- Ca₅C₄S (Cm): ML-r²SCAN estimated energy band gap 0.00 eV
- RbLiFeCrAsO₅(PO₄) (Pnma): ML-r2SCAN+U shear modulus of elasticity 37.9 GPa